Compound, Symmetry, Case, Method, Ionization energy [eV]
Cs2RbInF6(110), Fm-3m, from the bulk band edges, ML-r2SCAN meta-GGA, 8.2